Estimates for ideal, clean interfaces

Task: estimate the ML-predicted r2SCAN+rVV10 result for Cu(111) with a LaH2(110) overlayer.
Answer: work of interfacial separation 1.67 J/m^2

Q: What does ML-predicted r2SCAN+rVV10 give for Ni3Se2(01-12) with a Ru(0001) overlayer?
A: The work of interfacial separation is 2.66 J/m^2.